ML estimates for real and hypothetical materials (not first-principles results).

Compound  Space group  Method  Lowest plasmon energy [eV]
Nb2Rh12Sc3Zr3  Pmmn, no. 59  ML-r2SCAN meta-GGA  11
Mo6Cr7  R-3m  ML-r2SCAN meta-GGA  10
Ag2CaP2  I4/mmm, no. 139  ML-r2SCAN meta-GGA  14
Cr7Ir  Fm-3m, no. 225  ML-r2SCAN meta-GGA  12